Surrogate-model predictions

Calculations on In on Hf's site next to interstitial N in polar orthorhombic HfO2 with surrogate HSE06 yield a binding energy at E_F = the conduction band's bottom of -0.09 eV.
Calculations on In interstitial carrying total charge +3 in SiC (3C) with ML-predicted r2SCAN yield a migration enthalpy of 3.01 eV.